# Approximate values from a learned model for known or invented materials (not calculations)

Formula, Space group, System, Functional, Remark, Result
orthorhombic CsCuO(110)/ilmenite-type CaSnO₃(0001) heterointerface, -, -, ML-r2SCAN+rVV10 with HSE06 band edges, -, valence offset (film less substrate) 2.6 eV
Ga₂PbTe (gallium lead telluride), I4̄2d, (102) surface plane, ML-r²SCAN, -, adsorption energy of F by r2SCAN -0.8 eV
"In₀.₀₆₂₅Al₀.₈₇₅Ga₀.₀₆₂₅Sb/InSb₀.₀₆₂₅As₀.₉₃₇₅ heterojunction, strained to GaSb (001)", -, -, ML-HSE06 + spin-orbit coupling, this method failed a lab check, hole barrier from the first layer into the second 0.2 eV
monolayer arsenene on Mo(111), -, -, ML-r2SCAN+rVV10, -, unrelaxed work of separation 4.4 J/m²
WAg2, I4/mmm, -, ML-HSE06, -, estimated band gap 0.0 eV
Hg-Cd-Bi compound Hg₂Cd₄Bi₃, P3̄m1, (011̄3) surface plane, ML-r²SCAN, -, work function 4.1 eV
Ca-Hf-Al compound CaHf₂Al₃, R3m, -, ML-r²SCAN, -, shear modulus 66 GPa
Ga₂AlMgY₂Ca₂, C2/m, -, ML-r2SCAN+rVV10, -, energy of formation -0.4 eV/atom
BaCa₅Te₆ (barium calcium telluride), C2/m, "tellurium-site nitrogen (NTe), Δμ at the growth limit of lowest defect ΔHf", ML-r2SCAN+rVV10 with HSE06 band edges, further charges may be stable, formation energy with Fermi level in mid gap 2.1 eV
Nb3Fe3Bi, Fd-3m, -, ML-r²SCAN, -, shear modulus 64 GPa
LaScO3/Ba0.5Pb0.5Sn0.25Ti0.75O3 on PrScO3(001), -, -, an ML model of a dielectric-dependent hybrid + spin-orbit coupling, this method failed a lab check, electron barrier from the first layer into the second -2.8 eV
"fcc Pt(111)/monoclinic As₂Se₃(010), fit 2", -, -, ML-r2SCAN+rVV10 with HSE06 band edges, this method failed a lab check, electron barrier 1.2 eV
Zr4Sc5In, P63mc, -, ML-r²SCAN, -, plasma frequency 2.0 eV
Ca₂BeZn₃P₄ (calcium beryllium zinc phosphide), P2₁/m, "one zinc and one calcium atom with their lattice sites swapped, charge: 0", ML-r2SCAN+rVV10, -, energy to exchange two nearby atoms 2.6 eV
inverse spinel Co₂MgO₄, Imma, -, ML-r2SCAN+U, -, bulk modulus 197 GPa
(112̄0) Y₈Si₃Ni₂PSe₈ surface, P3, -, ML-r²SCAN, -, work function 3.6 eV
Rb₃CaV₂F₉ (rubidium calcium vanadium fluoride), P3̄m1, -, ML-r2SCAN+U, -, estimated band gap 2.9 eV
Ho3InGeSe7, P63, In on Ho's site, ML-HSE06, further charges may be stable; 4f levels left out, transition level above valence band (0/-1) 1.3 eV
(0001) CaSrBN₂Cl surface, R3m, -, ML-r²SCAN, -, adsorption energy of O by r2SCAN 1.3 eV
In₁₃Ge₁₁S₇₆ glass, -, -, ML-r2SCAN+rVV10, a learned potential made the glass, Young's modulus 19 GPa
(114) Al₃BN₄ surface, I4̄2m, -, ML-r²SCAN, -, ionization energy 5.4 eV
CuSeS₃, P1, -, ML-r2SCAN+rVV10, -, energy of formation 0.0 eV/atom
gold containing dissolved mercury at 550 kelvin, -, -, ML-r²SCAN, -, free energy of segregation to grain boundaries -0.3 eV
Cd₃Si₃Ag₃Ru₂AuSe₁₂, P1̄, -, ML-r2SCAN+rVV10, -, energy of formation -0.4 eV/atom